Properties predicted by machine learning for known or invented materials (not simulated directly):

rhombohedral Sr3Ni8Pd in No. 166 | ML-r2SCAN meta-GGA | Young's modulus: 111 GPa
In2Hf9N8 in P3 | ML-r2SCAN meta-GGA | Young's modulus: 298 GPa
orthorhombic CaV25Ga7Sn2 in No. 59 | ML-r2SCAN meta-GGA | Young's modulus: 153 GPa
trigonal GeVSeO6 in No. 163 | ML-r2SCAN meta-GGA | Young's modulus: 256 GPa
cubic Cr4NiPd3Ru in No. 216 | ML-r2SCAN meta-GGA | Young's modulus: 181 GPa
triclinic MnZnCo5O12 in No. 1 | ML-r2SCAN+U+rVV10 | Young's modulus: 148 GPa
Ba4CaMgZn12 in P6/mmm | ML-r2SCAN meta-GGA | Young's modulus: 32.8 GPa
Mg2ScCr3S8 in R-3m | ML-r2SCAN meta-GGA | Young's modulus: 88 GPa
ZrO in P63/m | ML-r2SCAN+D4 | Young's modulus: 266 GPa
tetragonal ErNiB4 in No. 139 | ML-r2SCAN meta-GGA | Young's modulus: 360 GPa
Hf2ZrMo6 in P-3m1 | ML-r2SCAN+D4 | Young's modulus: 176 GPa
tetragonal cadmium peroxide in No. 141 | ML-r2SCAN+U | Young's modulus: 82 GPa